# Values estimated by a neural network for possibly hypothetical materials

| Compound | Symmetry | System | Method | Remark | (+/0) charge transition level above the VBM [eV] |
|---|---|---|---|---|---|
| W2O3(PO4)2 | Pnma | substitutional Sn impurity at the O site (Sn_O) | ML-hybrid DFT (HSE06) | further charges may be stable | 3.4 |